CoZr7O16 (P1) was studied in ML-r2SCAN meta-GGA, where its μ_0M_s equals 0.059 T.
Ag2TiF6 (P-62m) was studied in ML-r2SCAN meta-GGA, where its total integrated IR intensity equals 3271 km/mol.